Machine-learning estimates, not calculations

| crystal | functional | remark | work of separation [J m⁻²] |
|---|---|---|---|
| I4/mcm W2B(101) on Fm-3m PbTe(100) | ML-r²SCAN+rVV10 | this method failed a lab check: work of separation | 2.02 |
| P-6m2 TaN(10-11) on Pm-3m TbMg(110) | ML-r²SCAN+rVV10 | - | 2.89 |
| film of cubic LaNi$_{2}$ (100) on cubic K$_{2}$SnCl$_{6}$ (100) | ML-r²SCAN+rVV10 | this method failed a lab check: work of separation | 2.05 |
| film of tetragonal LaOBr (001) on rhombohedral InF$_{3}$ (11-20) | ML-r²SCAN+rVV10 | - | 0.79 |
| film of fcc Rh (111) on orthorhombic Cr$_{3}$C$_{2}$ (001) | ML-r²SCAN+rVV10 | - | 5.25 |
| film of hexagonal ZnO (11-20) on rhombohedral MnTiO$_{3}$ (01-12) | ML-r²SCAN+rVV10 | - | 2.32 |
| film of antifluorite K$_{2}$Te (111) on rhombohedral YOF (0001) | ML-r²SCAN+rVV10 | - | 0.19 |
| film of cubic ScAl$_{3}$ (111) on orthorhombic BaBr$_{2}$ (001) | ML-r²SCAN+rVV10 | this method failed a lab check: work of separation | 0.52 |